CuZn (110)/Mn5Si3-structured Ti5Si3 (10−10) stack
functional: ML-r2SCAN+rVV10
remark: this method failed a lab check
work of separation: 3.1 J m⁻²

Be (0001)/paratellurite-structured TeO2 (101) stack
functional: ML-r2SCAN+rVV10
remark: this method failed a lab check
work of separation: 1.8 J m⁻²